Surrogate-model predictions

Formula  Method  Remark  Work of separation [J/m²]
tetragonal Ta$_{2}$Si(101)/cubic BaO(100) junction  ML-estimated r2SCAN+rVV10  this method failed a lab check: work of separation  1.8
P2/c InTaO4(110) on F-43m AlSb(110)  ML-estimated r2SCAN+rVV10  -  1.1